These calculated values have been blurred a little, so none is exact

beta-Ga2O3 [C2/m], F on O's site next to Sn on Ga's site / approximate hybrid DFT (HSE06) / binding energy (positive if they attract) (between neutral defects) 0.07 eV